Formula  Symmetry  Case  Functional  Remark  Result
Cs2RbBiF6  Fm-3m  -  ML-DFT-r2SCAN  -  conduction-band effective mass 1.60 m_e
Sn3Te3Pd3Se4S2  Fddd  -  ML-r2SCAN+rVV10  without LO-TO splitting  highest phonon wavenumber at q = 0 (without LO–TO splitting) 310 cm^-1
(001)-oriented TlTaO3 surface  P42/n  -  ML-DFT-r2SCAN  -  ionization potential 5.71 eV
(10-10)-oriented Rb4Ag33 surface  P-3  -  ML-DFT-r2SCAN  -  electron work function 3.16 eV
CsCdF3  Pnma  -  ML-DFT-r2SCAN  -  ε∞ 2.46
amorphous Si0.9Mg0.1O0.361N1.026  -  -  ML-r2SCAN+rVV10  a learned potential made the glass  density 2.92 g/cm^3
KTa0.75Sb0.25O3/AgNbO3 on NdScO3(001)  -  -  an ML model of a dielectric-dependent hybrid + SOC  this method failed a lab check  conduction band discontinuity ΔEc (positive if higher in the second layer) -0.76 eV
KSmSnSe4  P21  -  ML-r2SCAN and r2SCAN+rVV10  -  εs 10.5
Ca3La3(BO3)5  P63mc  -  ML-DFT-r2SCAN  -  hole effective mass 3.14 m_e
BaLaZnTaO6  Fdd2  -  ML-DFT-r2SCAN  -  estimated electronic band gap 3.99 eV
amorphous Ge30Sb18Se52  -  -  ML-DFT-HSE06  a learned potential made the glass  estimated bandgap energy with band tails omitted 1.75 eV
(111)-oriented HgIn2O4 surface  Fd-3m  -  ML-DFT-r2SCAN  -  E_surf 1.27 J m⁻²
MgGaPS  R3m  -  ML-GW (G0W0@r2SCAN)  -  estimated electronic band gap 3.26 eV
ML ZrSe3 in contact with Bi(0001)  -  -  ML-r2SCAN+rVV10 with HSE06 band edges  this method failed a lab check  Schottky barrier height for electrons 0.41 eV
Pm2PdIn2  C2/m  -  ML-DFT-r2SCAN  -  ΔEf -0.73 eV/atom
(010)-oriented ZnGaAlGeAs4 surface  Pc  -  ML-DFT-r2SCAN  -  E_surf 0.64 J m⁻²
monoclinic ZrSe3(101) contacted by cubic Au(110)  -  -  ML-r2SCAN+rVV10 with HSE06 band edges  this method failed a lab check  Schottky barrier height for electrons 0.54 eV
ML GeS in contact with TaSe2  -  -  ML-r2SCAN+rVV10  -  unrelaxed interfacial cleavage energy 0.33 J m⁻²
amorphous 54SrO–24.1Al2O3–21.9B2O3 (mol%)  -  -  ML-r2SCAN+rVV10  a learned potential made the glass  formation energy -3.09 eV/atom
LaRhGeO5  Pbam  germanium vacancy diffusion, ion charge: 1, path: the easiest  ML-HSE06 on a learned potential's paths  -  Em 1.88 eV
Sb3Ag on a-HfO2  -  -  ML-DFT-r2SCAN  a learned potential made the glass  work of separation with slabs frozen at the interface geometry 0.31 J m⁻²
Y4InS3  Pm-3m  -  ML-r2SCAN+rVV10  without LO-TO splitting  highest phonon wavenumber at q = 0 (without LO–TO splitting) 280 cm^-1
Rb6Ni9Se4S8  Fmmm  -  ML-r2SCAN+rVV10  -  hole effective mass 2.85 m_e
amorphous Zr54Mo46 oxynitride with 57% N  -  -  ML-r2SCAN+rVV10  a learned potential made the glass  Young's modulus E 142 GPa